Estimated by a model fitted to DFT

Compound & Symmetry & System & Theory & Migration barrier [eV] \\
\hline
ZrSiO4 & I4_1/amd, #141 & interstitial N diffusion, zircon-type, +1 charge state & ML-predicted HSE06 & 2.09 \\
LaAlO3 & R-3c & Pt migration by the interstitial mechanism, rhombohedral, charge +4 & estimated HSE06 & 2.96 \\
Sc2O3 & Ia-3, #206 & interstitial S diffusion, bixbyite, +2 charge state & ML-predicted r2SCAN & 1.57 \\
InP & F-43m & Ru migration by the interstitial mechanism, zinc-blende, charge +1 & surrogate HSE06 & 0.94 \\
GaP & F-43m, #216 & Ga-vacancy-assisted migration of Ga-site Y, zinc-blende, -3 charge state & ML-predicted r2SCAN & 2.27 \\
Si2N2O & Cmc21 & vanadium migration by the interstitial mechanism, orthorhombic, charge +3 & ML-estimated HSE06 & 0.86 \\
ZnGaInO4 & P2/m, #10 & interstitial Ta diffusion, ordered crystalline, +1 charge state & ML-predicted r2SCAN & 1.08 \\
W & Im-3m, #229 & W-vacancy-assisted migration of W-site Mn, bcc & estimated r2SCAN & 1.94 \\